Machine-learning estimates, not calculations

Q: What does ML-estimated HSE give for a complex of F on the O site and an interstitial vanadium atom in α-quartz silicon(IV) oxide (space group P3₂21)?
A: The pairing energy ((F_O-vanadiumᵢ)••• from F_O• + vanadiumᵢ••, positive = bound) is -1.59 eV.

Q: What does surrogate HSE06 give for the Fe_Zn-Li_i complex in InGaZnO4 (space group P2/m) (an ordered alloy)?
A: The binding energy (positive if they attract) (Fermi level at the conduction band's bottom) is 0.1 eV.

Q: What does surrogate HSE06 give for N on the Si site next to a Be interstitial in 4H-SiC (space group P63mc)?
A: The pair binding energy for a Fermi level at the valence band's top is -0.2 eV.

Q: What does ML-predicted HSE06 give for interstitial Co next to interstitial Mn in silicon?
A: The binding energy, neutral complex from neutral partners is 0.75 eV.

Q: What does surrogate HSE06 give for Cl substituting for N paired with substitutional Si on the B sublattice in h-BN?
A: The binding energy, neutral complex from neutral partners is 2.2 eV.

Q: What does estimated HSE06 give for a H atom at an interstitial site beside an As_Ga substitution in zinc-blende GaSb (space group F-43m)?
A: The fixed-charge binding energy (q = -1) is 0.56 eV.

Q: What does estimated HSE06 give for Fe on Ga's site next to interstitial C in wurtzite GaN (space group P63mc)?
A: The binding energy of the complex formed via Fe_Ga(0) + C_i(0) → Fe_Ga–C_i(0) is 0.96 eV.

Q: What does ML-HSE06 give for the Ca_Al-O_i complex in α-Al2O3?
A: The binding energy associated with Ca_Al(0) + O_i(+1) → Ca_Al–O_i(+1) is 1.24 eV.